Rough figures, taken from calculations and perturbed at random

According to approximate HSE06, an O-site vacancy neighboring C on the O site in o-HfO2 (#29) has an E_CBM - E(0/2-) of 1.8 eV. According to approximate HSE06, Sc on Al's site next to interstitial H in wurtzite AlN (P63mc) has an E(+/-) - E_VBM of 3.28 eV. According to approximate HSE06, Mg on the Ga site neighboring Li on the Ga site in alpha-GaN has a binding energy E_b for Li_{Ga}^{2-} + Mg_{Ga}^{-} ⇌ (Li_{Ga}–Mg_{Ga})^{3-} (positive means attraction) of -1.52 eV. At the approximate HSE06 level, Zr on the Al site neighboring Ti on the Al site in α-Al2O3 (#167) shows an E(+/0) - E_VBM of 4.88 eV. According to approximate HSE06, an O-site vacancy neighboring Sn on the In site in cubic In2O3 has a binding energy E_b for Sn_{In}^{+} + V_{O}^{2+} ⇌ (Sn_{In}–V_{O})^{3+} (positive means attraction) of -0.33 eV. According to approximate HSE06, N on O's site next to interstitial Cu in alpha-quartz SiO2 (P3221) (remark: the host may rearrange around N_O–Cu_i(-2); the host may rearrange around Cu_i(-1)) has a binding energy E_b for N_{O}^{-} + Cu_{i}^{-} ⇌ (N_{O}–Cu_{i})^{2-} (positive means attraction) of 0.47 eV. At the approximate r²SCAN level, B_{i} diffusion in zinc-blende AlAs (charge state +1) shows a 3D migration energy barrier E_m of 0.58 eV. According to approximate r²SCAN, Al migration by the interstitial mechanism in ZnSe (F-43m) (zinc-blende, charge +3) (remark: In r2SCAN a form with the displaced host atom further from the guest, or the host further rearranged, lies up to 0.2 eV below the lowest compact form) has a 3D migration energy barrier E_m of 1.78 eV. At the approximate r²SCAN level, V_{Co}-mediated W_{Co} diffusion in fluorite-type CoSi2 shows a 3D migration energy barrier E_m of 2.21 eV. At the approximate HSE06 level, B on Ge's site next to a vacancy of Si in zinc-blende SiGe (F-43m) (an ordered alloy) shows a binding energy E_b for B_{Ge}^{-} + V_{Si}^{-} ⇌ (B_{Ge}–V_{Si})^{2-} (positive means attraction) of -0.21 eV. According to approximate r²SCAN, V_{Sn}-mediated La_{Sn} diffusion in rutile SnO2 (charge state -5) (remark: The guest and the vacancy have formal charges of one sign, so they may repel, and be kept together only by the definition) has an E_mig along [0 0 1] of 3.52 eV. At the approximate HSE06 level, Mg on Zn's site next to a vacancy of O in InGaZnO4 (P2/m) (an ordered alloy) shows a binding energy E_b for Mg_{Zn}^{0} + V_{O}^{0} ⇌ (Mg_{Zn}–V_{O})^{0} (positive means attraction) of -0.68 eV. According to approximate HSE06, C on the Si site neighboring C on the N site in β-Si3N4 (#176) has an E(0/-) - E_VBM of 2.55 eV. According to approximate HSE06, S on the C site neighboring P on the C site in 4H-SiC (#186) (remark: at or just beyond a band edge in HSE06) has an E(0/-) - E_VBM of 2.87 eV. According to approximate HSE06, a W-site vacancy neighboring Nb on the W site in 2H-WSe2 has an E(2-/3-) - E_VBM of 1.44 eV. At the approximate HSE06 level, Te on the P site neighboring S on the P site in zinc-blende GaP (#216) (remark: the host may rearrange around S_P–Te_P(0)) shows an E(2+/0) - E_VBM of 1.41 eV. At the approximate HSE06 level, O on the N site neighboring C on the N site in cubic BN (#216) shows an E(+/0) - E_VBM of 0.61 eV. At the approximate r²SCAN level, As migration by the interstitial mechanism in Si2N2O (Cmc21) (orthorhombic, charge +1) (remark: At the highest saddle the closed shell isn't the lowest electronic state; If the spin changes on the way, to 2 unpaired electrons, the barrier in r2SCAN could be as low as 0.53 eV; If the spin changes on the way, to 2 unpaired electrons, the barrier in HSE06 could be as low as 0.58 eV) shows an E_mig along [0 0 1] of 1.17 eV. According to approximate HSE06, an Y-site vacancy neighboring N on the O site in C-type Y2O3 (remark: the host may rearrange around v_Y(+2); a lower state of v_Y(+2) may be missing) has a binding energy E_b for Fermi level at the host's own trapped hole's level (positive means attraction) of 3.48 eV. At the approximate HSE06 level, Si on the Al site neighboring F on the O site in rhombohedral LaAlO3 (remark: at or just beyond a band edge in HSE06) shows an E(2+/0) - E_VBM of 5.68 eV. According to approximate HSE06, O on the S site neighboring C on the S site in 2H-MoS2 (remark: C_S–O_S(0) has its parts in two layers) has a binding energy E_b for C_{S}^{0} + O_{S}^{0} ⇌ (C_{S}–O_{S})^{0} (positive means attraction) of -0.4 eV. According to approximate HSE06, O_{i} diffusion in ordered zinc-blende In0.5Ga0.5As (charge state 0) has an energy barrier for migration within the (0 0 1) plane of 1.3 eV. According to approximate HSE06, an O-site vacancy neighboring Si on the La site in hexagonal La2O3 has a binding energy E_b for neutral pair from neutral constituents (positive means attraction) of 0.76 eV. According to approximate HSE06, Al on Ge's site next to Si on Ge's site in α-quartz GeO2 (P3121) has an E(+/0) - E_VBM of 0.72 eV. At the approximate HSE06 level, W on Hf's site next to interstitial H in HfZrO4 (Pc) (an ordered alloy) shows a binding energy E_b for W_{Hf}^{-} + H_{i}^{-} ⇌ (W_{Hf}–H_{i})^{2-} (positive means attraction) of 0.42 eV. According to approximate HSE06, Be on Ga's site next to Si on As's site in zinc-blende GaAs (F-43m) has a binding energy E_b for Be_{Ga}^{-} + Si_{As}^{-} + h⁺ ⇌ (Be_{Ga}–Si_{As})^{-} (positive means attraction) of -0.37 eV. According to approximate r²SCAN, Cr_{i} diffusion in zinc-blende ZnS (charge state +1, unpaired electrons: 5) has a 3D migration energy barrier E_m of 0.52 eV. At the approximate r²SCAN level, In_{i} diffusion in zinc-blende CdTe (charge state +3) (remark: In r2SCAN a form with the displaced host atom further from the guest, or the host further rearranged, lies up to 0.6 eV below the lowest compact form) shows a 3D migration energy barrier E_m of 1.09 eV. According to approximate HSE06, Zn on the In site neighboring Cd on the In site in zinc-blende InP (#216) (remark: the host may rearrange around Cd_In–Zn_In(0)) has a binding energy E_b for p-type limit, E_F = E_v (positive means attraction) of 0.22 eV. According to approximate HSE06, La on the Sr site neighboring Al on the Ti site in tetragonal SrTiO3 (remark: sensitive to the host's soft mode; the perfect host can distort, which the reference lacks) has an E(2+/0) - E_VBM of 0.37 eV. According to approximate HSE06, an interstitial F atom neighboring Ge on the Zr site in monoclinic ZrO2 (remark: Ge_Zr–F_i can rearrange into a lower defect; F_i can rearrange into a lower defect) has a binding energy E_b for Ge_{Zr}^{2-} + F_{i}^{-} ⇌ (Ge_{Zr}–F_{i})^{3-} (positive means attraction) of 0.28 eV. At the approximate HSE06 level, Mg on Sc's site next to Mg on Sc's site in cubic Sc2O3 (Ia-3) (remark: the host may rearrange around Mg_Sc–Mg_Sc(+2); the host may rearrange around Mg_Sc–Mg_Sc(+1)) shows an E(2+/+) - E_VBM of 0.14 eV.